ML estimates for real and hypothetical materials (not simulated directly)

When La2NiPt4As3 (#115) is calculated with ML-r²SCAN, the electron spin polarisation at εF is -19 %.

We ran ML-r²SCAN on Mn2VSb2P3Pd9 (#123) and found that its electron spin polarisation at εF is 2 %.